Estimates for ideal, clean interfaces

Calculations on TbHg(110) [Pm-3m] grown on Cu₂GeS₃(010) [Cc] with ML-r²SCAN+rVV10 (remark: this method failed a lab check: work of separation) yield a work per unit area to separate the interface into two free surfaces of 2.2 J m-2.
With ML-r²SCAN+rVV10, we obtain for Al(100) [Fm-3m] grown on FeCo(110) [Pm-3m] a work per unit area to separate the interface into two free surfaces of 4.1 J m-2.
Calculations on Ti₃AlC(100) [Pm-3m] grown on YGe₃(010) [Cmcm] with ML-r²SCAN+rVV10 yield a work per unit area to separate the interface into two free surfaces of 2.9 J m-2.
With ML-r²SCAN+rVV10, we obtain for RbHgF₃(100) [Pm-3m] grown on Ba₂ZrO₄(001) [I4/mmm] a work per unit area to separate the interface into two free surfaces of 1.4 J m-2.
With ML-r²SCAN+rVV10, we obtain for B₁₃C₂(0001) [R-3m] grown on Ta₂Ni(110) [I4/mcm] a work per unit area to separate the interface into two free surfaces of 5.2 J m-2.
Calculations on HfGe₂(001) [Cmcm] grown on CoGe(100) [C2/m] with ML-r²SCAN+rVV10 yield a work per unit area to separate the interface into two free surfaces of 2.6 J m-2.
With ML-r²SCAN+rVV10, we obtain for Pnma TiSi(110) on I-42d AgGaTe2(110) (remark: this method failed a lab check: work of separation) a work per unit area to separate the interface into two free surfaces of 1.1 J m-2.
Calculations on I-42d CdSnAs2(110) on P63mc CdSe(11-20) with ML-r²SCAN+rVV10 yield a work per unit area to separate the interface into two free surfaces of 0.5 J m-2.
With ML-r²SCAN+rVV10, we obtain for Re(0001) [P6₃/mmc] grown on Hf₃Si₂(100) [P4/mbm] a work per unit area to separate the interface into two free surfaces of 4.2 J m-2.
Calculations on Ru(0001) [P6₃/mmc] grown on AlF₃(10-11) [R-3c] with ML-r²SCAN+rVV10 (remark: this method failed a lab check: work of separation) yield a work per unit area to separate the interface into two free surfaces of 0.6 J m-2.
Calculations on P42/mnm MgH2(100) on C2/m Ga2O3(100) with ML-r²SCAN+rVV10 yield a work per unit area to separate the interface into two free surfaces of 1.1 J m-2.
With ML-r²SCAN+rVV10, we obtain for Ti₃Se₄(10-10) [P6₃/m] grown on ThRh₃(110) [Pm-3m] a work per unit area to separate the interface into two free surfaces of 2.6 J m-2.
With ML-r²SCAN+rVV10, we obtain for Ta(110) [Im-3m] grown on Nb₃Si₂(100) [P4/mbm] a work per unit area to separate the interface into two free surfaces of 4.2 J m-2.
With ML-r²SCAN+rVV10, we obtain for BaZrO₃(100) [Pm-3m] grown on AlGaAs₂(001) [P-4m2] [zincblende (100)] a work per unit area to separate the interface into two free surfaces of 1.3 J m-2.
Calculations on Fe(110) [Im-3m] grown on Rb₂O(100) [Fm-3m] with ML-r²SCAN+rVV10 (remark: this method failed a lab check: work of separation) yield a work per unit area to separate the interface into two free surfaces of 0.6 J m-2.
Calculations on Na(110) on a SrMoO₄(112) (scheelite type) substrate with ML-r²SCAN+rVV10 (remark: this method failed a lab check: a work of adhesion's change between two substrates) yield a reversible work per unit area to separate the interface into two free surfaces of 0.7 J m-2.
With ML-r²SCAN+rVV10, we obtain for I4/mmm KAgO(101) on Pnma SrZnO2(100) a work per unit area to separate the interface into two free surfaces of 0.8 J m-2.
Calculations on P6/mmm YSi2(10-10) on Fm-3m Ag(111) with ML-r²SCAN+rVV10 yield a work per unit area to separate the interface into two free surfaces of 1.8 J m-2.
Calculations on TiIr₃(100) [Pm-3m] grown on Nd₂O₃(0001) [P-3m1] with ML-r²SCAN+rVV10 (remark: this method failed a lab check: work of separation) yield a work per unit area to separate the interface into two free surfaces of 2 J m-2.
With ML-r²SCAN+rVV10, we obtain for SrMg₂N₂(10-11) [P-3m1] grown on TiO₂(101) [P4₂/mnm] a work per unit area to separate the interface into two free surfaces of 1.7 J m-2.
Calculations on Rh(111) on a LaGaO₃(010) (orthorhombic perovskite type) substrate with ML-r²SCAN+rVV10 (remark: this method failed a lab check: a work of adhesion's change between two substrates) yield a reversible work per unit area to separate the interface into two free surfaces of 2.1 J m-2.
Calculations on P42/mnm CrO2(110) on R-3m RbHoS2(10-14) with ML-r²SCAN+rVV10 (remark: this method failed a lab check: work of separation) yield a work per unit area to separate the interface into two free surfaces of 0.9 J m-2.
With ML-r²SCAN+rVV10, we obtain for Cu₂S(102) [P4₃2₁2] grown on AgScSe₂(10-10) [P-3m1] a work per unit area to separate the interface into two free surfaces of 0.7 J m-2.
With ML-r²SCAN+rVV10, we obtain for ScF₃(100) [Pm-3m] grown on MoSe₂(0001) [P6₃/mmc] a work per unit area to separate the interface into two free surfaces of 0.2 J m-2.
With ML-r²SCAN+rVV10, we obtain for SmRh(110) [Pm-3m] grown on GeSe(100) [Pnma] (remark: this method failed a lab check: work of separation) a work per unit area to separate the interface into two free surfaces of 1.7 J m-2.
With ML-r²SCAN+rVV10, we obtain for ZrH₂(101) [I4/mmm] grown on Nb₂AlC(0001) [P6₃/mmc] a work per unit area to separate the interface into two free surfaces of 3.3 J m-2.
Calculations on Ru(0001) [P6₃/mmc] grown on NbPd₃(001) [I4/mmm] with ML-r²SCAN+rVV10 yield a work per unit area to separate the interface into two free surfaces of 5.4 J m-2.
With ML-r²SCAN+rVV10, we obtain for I4/mmm In(001) on I41md TaP(101) a work per unit area to separate the interface into two free surfaces of 1.9 J m-2.
Calculations on Ti₂GaC(0001) [P6₃/mmc] grown on BN(111)A [F-43m] with ML-r²SCAN+rVV10 (remark: this method failed a lab check: work of separation) yield a work per unit area to separate the interface into two free surfaces of 4.6 J m-2.
Calculations on PaAs(100) [Fm-3m] grown on PbZrO₃(001) [Pbam] with ML-r²SCAN+rVV10 (remark: this method failed a lab check: work of separation) yield a work per unit area to separate the interface into two free surfaces of 1.9 J m-2.
Calculations on P6/mmm ScB2(10-11) on Ccce AuSn4(010) with ML-r²SCAN+rVV10 yield a work per unit area to separate the interface into two free surfaces of 1.8 J m-2.
With ML-r²SCAN+rVV10, we obtain for BiTi₈O₇(010) [Cmmm] grown on Au(111) [Fm-3m] a work per unit area to separate the interface into two free surfaces of 1.9 J m-2.